ML-r²SCAN predicts that a dilute S solute in Mo [Im-3m] has a ΔH_sol (elemental solute reference) of 1.24 eV.